Estimates from a network trained on simulations for possibly hypothetical materials.

According to ML-r²SCAN with HSE06 band edges, VH2 on an InAlAs2(001) substrate (remark: this method failed a lab check) has an Ec − EF at the interface of 0.41 eV.
According to ML-r²SCAN+rVV10, the (001) surface of Fr3In2Cl9 (space group P-42m) (from the bulk band edges) has a VBM depth below vacuum of 6.61 eV.